ML estimates for materials that may not exist (not calculations)

Calculations on a Fe(100) contact to ML SnS<sub>2</sub> with ML-r2SCAN+rVV10 yield a unrelaxed work of separation of 6.2 J/m².